Surrogate-model predictions

{"compound": "IrGe4 (0001) (P3121)/Rb2PbCl6 (111) (Fm-3m)", "method": "estimated r2SCAN+rVV10", "remark": "this method failed a lab check: work of separation", "work of separation [J/m²]": 1.3}
{"compound": "Cu3Au (100) (Pm-3m)/HfO2 (100) (P42/nmc)", "method": "estimated r2SCAN+rVV10", "remark": "this method failed a lab check: work of separation", "work of separation [J/m²]": 1.4}
{"compound": "HfRu (100) (Pm-3m)/Cu2CdSiTe4 (001) (I-42m)", "method": "estimated r2SCAN+rVV10", "remark": "this method failed a lab check: work of separation", "work of separation [J/m²]": 2.5}
{"compound": "Nb5Si3 (100) (I4/mcm)/ZrTe (10-11) (P-6m2)", "method": "estimated r2SCAN+rVV10", "work of separation [J/m²]": 3}